# Properties predicted by machine learning (not simulated directly)

With ML-DFT-r2SCAN, we obtain for a crystalline Al₃W electrode on amorphous SiO₂ (remark: a learned potential made the glass; this method failed a lab check) an effective gate work function φm,eff of 3.97 eV.